Machine-learning estimates (not simulated directly):

Crystal	Theory	Remark	Result
junction between In₀.₁₂₅Ga₀.₈₇₅As and In₀.₅₆₂₅Al₀.₃₁₂₅Ga₀.₁₂₅P (substrate: GaAs(001))	ML-HSE06 + SOC	this method failed a lab check	band offset VBM(In₀.₁₂₅Ga₀.₈₇₅As) − VBM(In₀.₅₆₂₅Al₀.₃₁₂₅Ga₀.₁₂₅P) 0.68 eV
junction between Si₀.₉₃₇₅Ge₀.₀₆₂₅ and Si₀.₉₆₈₇₅Ge₀.₀₃₁₂₅ (substrate: Si₀.₅Ge₀.₅(001))	ML-HSE06 + SOC	this method failed a lab check	band offset VBM(Si₀.₉₃₇₅Ge₀.₀₆₂₅) − VBM(Si₀.₉₆₈₇₅Ge₀.₀₃₁₂₅) 0.02 eV
junction between In₀.₂₅Al₀.₇₅As and Al₀.₁₂₅Ga₀.₈₇₅As₀.₇₅Sb₀.₂₅ (substrate: InP(001))	ML-HSE06 + SOC	this method failed a lab check	band offset VBM(In₀.₂₅Al₀.₇₅As) − VBM(Al₀.₁₂₅Ga₀.₈₇₅As₀.₇₅Sb₀.₂₅) -0.59 eV
In0.375Al0.625P/Si0.46875Ge0.40625Sn0.125 on Ge(110)	ML-HSE06 + SOC	this method failed a lab check	band offset VBM(In₀.₃₇₅Al₀.₆₂₅P) − VBM(Si₀.₄₆₈₇₅Ge₀.₄₀₆₂₅Sn₀.₁₂₅) -1.21 eV
junction between In₀.₁₈₇₅Ga₀.₈₁₂₅As₀.₅Sb₀.₅ and Hg₀.₂₅Zn₀.₇₅S₀.₀₆₂₅Se₀.₉₃₇₅ (substrate: InAs(001))	ML-HSE06 + SOC	this method failed a lab check	band offset VBM(In₀.₁₈₇₅Ga₀.₈₁₂₅As₀.₅Sb₀.₅) − VBM(Hg₀.₂₅Zn₀.₇₅S₀.₀₆₂₅Se₀.₉₃₇₅) 0.80 eV
junction between Si₀.₂₈₁₂₅Ge₀.₇₁₈₇₅ and AlAs (substrate: Ge(001))	ML-HSE06 + SOC	this method failed a lab check	band offset VBM(Si₀.₂₈₁₂₅Ge₀.₇₁₈₇₅) − VBM(AlAs) 1.00 eV
GaAs0.25Sb0.75/In0.9375Ga0.0625As0.3125P0.6875 on GaSb(110)	ML-HSE06 + SOC	this method failed a lab check	band offset VBM(GaAs₀.₂₅Sb₀.₇₅) − VBM(In₀.₉₃₇₅Ga₀.₀₆₂₅As₀.₃₁₂₅P₀.₆₈₇₅) 0.67 eV
junction between Al₀.₉₃₇₅Ga₀.₀₆₂₅P and In₀.₃₁₂₅Al₀.₄₃₇₅Ga₀.₂₅As₀.₃₁₂₅P₀.₆₈₇₅ (substrate: AlAs₀.₃₁₂₅P₀.₆₈₇₅(001))	ML-HSE06 + SOC	this method failed a lab check	band offset VBM(Al₀.₉₃₇₅Ga₀.₀₆₂₅P) − VBM(In₀.₃₁₂₅Al₀.₄₃₇₅Ga₀.₂₅As₀.₃₁₂₅P₀.₆₈₇₅) -0.56 eV
InAs0.6875P0.3125/In0.0625Al0.75Ga0.1875Sb on InP(001)	ML-HSE06 + SOC	this method failed a lab check	band offset VBM(InAs₀.₆₈₇₅P₀.₃₁₂₅) − VBM(In₀.₀₆₂₅Al₀.₇₅Ga₀.₁₈₇₅Sb) -0.62 eV
junction between Hg₀.₁₈₇₅Mg₀.₈₁₂₅Se₀.₁₈₇₅Te₀.₈₁₂₅ and Zn₀.₃₇₅Cd₀.₆₂₅Te (substrate: CdTe(001))	ML-HSE06 + SOC	this method failed a lab check	band offset VBM(Hg₀.₁₈₇₅Mg₀.₈₁₂₅Se₀.₁₈₇₅Te₀.₈₁₂₅) − VBM(Zn₀.₃₇₅Cd₀.₆₂₅Te) -0.49 eV
junction between In₀.₃₁₂₅Ga₀.₆₈₇₅As and AlAs₀.₇₅Sb₀.₂₅ (substrate: In₀.₆₂₅Al₀.₃₇₅As(001))	ML-HSE06 + SOC	this method failed a lab check	band offset VBM(In₀.₃₁₂₅Ga₀.₆₈₇₅As) − VBM(AlAs₀.₇₅Sb₀.₂₅) 0.25 eV
junction between In₀.₈₇₅Al₀.₁₂₅P and In₀.₅Ga₀.₅As (substrate: GaSb(001))	ML-HSE06 + SOC	this method failed a lab check	band offset VBM(In₀.₈₇₅Al₀.₁₂₅P) − VBM(In₀.₅Ga₀.₅As) -0.41 eV
junction between In₀.₆₈₇₅Ga₀.₃₁₂₅P and In₀.₁₂₅Al₀.₀₆₂₅Ga₀.₈₁₂₅As (substrate: Al₀.₀₆₂₅Ga₀.₉₃₇₅As(001))	ML-HSE06 + SOC	this method failed a lab check	band offset VBM(In₀.₆₈₇₅Ga₀.₃₁₂₅P) − VBM(In₀.₁₂₅Al₀.₀₆₂₅Ga₀.₈₁₂₅As) -0.42 eV
junction between ZnTe and Hg₀.₁₈₇₅Zn₀.₈₁₂₅Se₀.₂₅Te₀.₇₅ (substrate: ZnTe(001))	ML-HSE06 + SOC	this method failed a lab check	band offset VBM(ZnTe) − VBM(Hg₀.₁₈₇₅Zn₀.₈₁₂₅Se₀.₂₅Te₀.₇₅) 0.02 eV
junction between In₀.₅₆₂₅Ga₀.₄₃₇₅P₀.₉₃₇₅Sb₀.₀₆₂₅ and Al₀.₉₃₇₅Ga₀.₀₆₂₅P (substrate: AlP(001))	ML-HSE06 + SOC	this method failed a lab check	band offset VBM(In₀.₅₆₂₅Ga₀.₄₃₇₅P₀.₉₃₇₅Sb₀.₀₆₂₅) − VBM(Al₀.₉₃₇₅Ga₀.₀₆₂₅P) 1.03 eV
junction between In₀.₉₃₇₅Ga₀.₀₆₂₅As and GaAs₀.₆₈₇₅Sb₀.₃₁₂₅ (substrate: GaSb(001))	ML-HSE06 + SOC	this method failed a lab check	band offset VBM(In₀.₉₃₇₅Ga₀.₀₆₂₅As) − VBM(GaAs₀.₆₈₇₅Sb₀.₃₁₂₅) -0.43 eV
junction between GaAs and Zn₀.₈₁₂₅Mg₀.₁₈₇₅S₀.₁₂₅Se₀.₈₇₅ (substrate: GaAs(001))	ML-HSE06 + SOC	this method failed a lab check	band offset VBM(GaAs) − VBM(Zn₀.₈₁₂₅Mg₀.₁₈₇₅S₀.₁₂₅Se₀.₈₇₅) 1.12 eV
junction between In₀.₅₆₂₅Ga₀.₄₃₇₅As and InP (substrate: In₀.₁₂₅Ga₀.₈₇₅As(001))	ML-HSE06 + SOC	this method failed a lab check	band offset VBM(In₀.₅₆₂₅Ga₀.₄₃₇₅As) − VBM(InP) 0.49 eV
junction between Hg₀.₅₆₂₅Zn₀.₄₃₇₅S₀.₅Se₀.₅ and Al₀.₁₈₇₅Ga₀.₈₁₂₅As (substrate: GaAs(001))	ML-HSE06 + SOC	this method failed a lab check	band offset VBM(Hg₀.₅₆₂₅Zn₀.₄₃₇₅S₀.₅Se₀.₅) − VBM(Al₀.₁₈₇₅Ga₀.₈₁₂₅As) -0.46 eV
junction between Zn₀.₁₈₇₅Mg₀.₈₁₂₅Se and In₀.₆₂₅Al₀.₃₇₅As (substrate: InP(001))	ML-HSE06 + SOC	this method failed a lab check	band offset VBM(Zn₀.₁₈₇₅Mg₀.₈₁₂₅Se) − VBM(In₀.₆₂₅Al₀.₃₇₅As) -1.50 eV
junction between In₀.₈₇₅Al₀.₁₂₅As and In₀.₄₃₇₅Al₀.₅₆₂₅As (substrate: In₀.₈₇₅Ga₀.₁₂₅As(001))	ML-HSE06 + SOC	this method failed a lab check	band offset VBM(In₀.₈₇₅Al₀.₁₂₅As) − VBM(In₀.₄₃₇₅Al₀.₅₆₂₅As) 0.11 eV
AlSb/In0.4375Al0.125Ga0.4375As on AlSb(001)	ML-HSE06 + SOC	this method failed a lab check	band offset VBM(AlSb) − VBM(In₀.₄₃₇₅Al₀.₁₂₅Ga₀.₄₃₇₅As) -0.04 eV
junction between AlAs and In₀.₁₈₇₅Ga₀.₈₁₂₅Sb (substrate: GaSb(001))	ML-HSE06 + SOC	this method failed a lab check	band offset VBM(AlAs) − VBM(In₀.₁₈₇₅Ga₀.₈₁₂₅Sb) -0.91 eV
junction between Si₀.₅₉₃₇₅Ge₀.₃₄₃₇₅Sn₀.₀₆₂₅ and Zn₀.₃₇₅Mg₀.₆₂₅S (substrate: GaAs(110))	ML-HSE06 + SOC	this method failed a lab check	band offset VBM(Si₀.₅₉₃₇₅Ge₀.₃₄₃₇₅Sn₀.₀₆₂₅) − VBM(Zn₀.₃₇₅Mg₀.₆₂₅S) 2.28 eV
junction between InAs and In₀.₂₅Al₀.₆₂₅Ga₀.₁₂₅As (substrate: InP(001))	ML-HSE06 + SOC	this method failed a lab check	band offset VBM(InAs) − VBM(In₀.₂₅Al₀.₆₂₅Ga₀.₁₂₅As) 0.38 eV
junction between GaP₀.₆₈₇₅Sb₀.₃₁₂₅ and Al₀.₂₅Ga₀.₇₅As₀.₀₆₂₅P₀.₉₃₇₅ (substrate: GaAs(001))	ML-HSE06 + SOC	this method failed a lab check	band offset VBM(GaP₀.₆₈₇₅Sb₀.₃₁₂₅) − VBM(Al₀.₂₅Ga₀.₇₅As₀.₀₆₂₅P₀.₉₃₇₅) 0.58 eV
junction between Al₀.₁₂₅Ga₀.₈₇₅Sb and GaAs₀.₂₅Sb₀.₇₅ (substrate: GaSb(110))	ML-HSE06 + SOC	this method failed a lab check	band offset VBM(Al₀.₁₂₅Ga₀.₈₇₅Sb) − VBM(GaAs₀.₂₅Sb₀.₇₅) 0.01 eV
junction between AlP₀.₉₃₇₅Sb₀.₀₆₂₅ and Ge (substrate: Si₀.₅₉Ge₀.₄₁(001))	ML-HSE06 + SOC	this method failed a lab check	band offset VBM(AlP₀.₉₃₇₅Sb₀.₀₆₂₅) − VBM(Ge) -1.46 eV
In0.75Al0.0625Ga0.1875P/Zn0.5Mg0.5S0.875Te0.125 on GaP(001)	ML-HSE06 + SOC	this method failed a lab check	band offset VBM(In₀.₇₅Al₀.₀₆₂₅Ga₀.₁₈₇₅P) − VBM(Zn₀.₅Mg₀.₅S₀.₈₇₅Te₀.₁₂₅) 0.88 eV
In0.125Ga0.875As/Si0.09375Ge0.90625 on GaAs(001)	ML-HSE06 + SOC	this method failed a lab check	band offset VBM(In₀.₁₂₅Ga₀.₈₇₅As) − VBM(Si₀.₀₉₃₇₅Ge₀.₉₀₆₂₅) -0.43 eV
junction between Si₀.₈₁₂₅Ge₀.₁₈₇₅ and Si₀.₉₃₇₅Sn₀.₀₆₂₅ (substrate: AlAs₀.₈₇₅Sb₀.₁₂₅(110))	ML-HSE06 + SOC	this method failed a lab check	band offset VBM(Si₀.₈₁₂₅Ge₀.₁₈₇₅) − VBM(Si₀.₉₃₇₅Sn₀.₀₆₂₅) 0.02 eV
junction between In₀.₁₈₇₅Al₀.₁₂₅Ga₀.₆₈₇₅As₀.₆₂₅P₀.₃₇₅ and In₀.₃₇₅Ga₀.₆₂₅P (substrate: GaAs₀.₄₃₇₅P₀.₅₆₂₅(110))	ML-HSE06 + SOC	this method failed a lab check	band offset VBM(In₀.₁₈₇₅Al₀.₁₂₅Ga₀.₆₈₇₅As₀.₆₂₅P₀.₃₇₅) − VBM(In₀.₃₇₅Ga₀.₆₂₅P) 0.32 eV